props['CrAgBiAsS6']['ML-estimated stiffness coefficient C33'] = '52 GPa'